Neural-network predictions for possibly hypothetical materials

SrGe₂O₅ in Pnma, orthorhombic, at 300 kelvin | ML-r²SCAN | isotopically pure lattice thermal conductivity 3.9 W/(m K)
MnGe₃S₂O₂ in I4, tetragonal | ML-r2SCAN+rVV10 | mean lattice thermal conductivity with one isotope of each element at 300 K by the Boltzmann equation in r2SCAN 2.18 W/(m K)
Gd₂SF₄ in C2/c, monoclinic, at 300 kelvin | ML-r²SCAN | isotopically pure lattice thermal conductivity 2.32 W/(m K)
Nd₂Ho₆BeSeS₁₂ in C2, monoclinic, temperature: 300 | ML-r²SCAN | mean lattice thermal conductivity with one isotope of each element at 300 K by the Boltzmann equation in r2SCAN 1.36 W/(m K)